## monoclinic Ca₂NbRh₃O₈ in Cm, monoclinic
ML-r2SCAN meta-GGA results
effective hole mass: 3.3 m0